Rough figures, taken from calculations and perturbed at random.

Within approximate DFT-r2SCAN, the top of the highest hop in which the guest moves for vacancy-mediated sulfur diffusion on the silicon sublattice in diamond-cubic Si (No. 227, q=0) (remark: By r2SCAN's final energies the form with 2 unpaired electrons is 0.03 eV lower, but its own barrier failed a test; By HSE06's final energies the form with 2 unpaired electrons is 0.12 eV lower, but its own barrier failed a test) comes to 1.43 eV.
System: vacancy-mediated titanium diffusion on the indium sublattice in bixbyite In2O3 (No. 206, q=-2) (remark: The lowest form's or the saddle's largest moves, in the smaller cell and then in HSE06, add up to over 0.8 Å, so HSE06's value is less sure); functional: approximate DFT-r2SCAN; top of the highest hop in which the guest moves: about 2.38 eV.
The approximate DFT-r2SCAN top of the highest hop in which the guest moves for vacancy-mediated nitrogen diffusion on the carbon sublattice in rock-salt CTi (No. 225) is about 3.46 eV.
Within approximate DFT-r2SCAN, the top of the highest hop in which the guest moves for vacancy-mediated bismuth diffusion on the carbon sublattice in diamond-cubic C (No. 227, q=-1) (remark: r2SCAN's barrier changed by -0.99 eV from the smaller supercell to the larger, so it may not be converged in the cell's size) comes to about 10.2 eV.
Checked the approximate DFT-HSE06 top of the highest hop in which the guest moves for vacancy-mediated nitrogen diffusion on the phosphorus sublattice in zinc-blende InP (No. 216, q=-1) and got 1.70 eV.
Approximate DFT-r2SCAN | vacancy-mediated carbon diffusion on the germanium sublattice in diamond-cubic Ge (No. 227, q=0) (remark: The final single points moved r2SCAN's barrier by -0.16 eV, so it depends on the k-points, or on which electronic state a run finds; At the lowest form or the saddle a carrier is only weakly bound, and spreads over much of the supercell) | top of the highest hop in which the guest moves | about 2.2 eV
For N migration by the vacancy mechanism in ZnSe (F-43m, zinc-blende, on Se's site, paired with a vacancy of Se, charge -1), the approximate DFT-r2SCAN top of the highest hop in which the guest moves is about 2.27 eV.
Checked the approximate DFT-r2SCAN top of the highest hop in which the guest moves for vacancy-mediated gallium diffusion on the boron sublattice in zinc-blende BN (No. 216, q=-3) and got about 0.42 eV.
For vacancy-mediated aluminum diffusion on the hafnium sublattice in monoclinic HfO2 (No. 14, q=-5) (remark: The guest and the vacancy have formal charges of one sign, so they may repel, and be kept together only by the definition), the top of the highest hop in which the guest moves at the approximate DFT-r2SCAN level of theory is about 0.9 eV.
For reference, the approximate DFT-HSE06 top of the highest hop in which the guest moves for N migration by the vacancy mechanism in Al2O3 (C2/m, θ-phase, on O's site, paired with a vacancy of O, charge +1) is about 3.7 eV.
We consider vacancy-mediated niobium diffusion on the tin sublattice in rutile O2Sn (No. 136, q=-3), for which the approximate DFT-r2SCAN top of the highest hop in which the guest moves is about 3.4 eV.
In the case of vacancy-mediated silicon diffusion on the titanium sublattice in rock-salt CTi (No. 225) (remark: The C atoms round a vacancy of Ti can bond to each other in many ways, of which a search meets only some), the top of the highest hop in which the guest moves from approximate DFT-r2SCAN is about 5.17 eV.
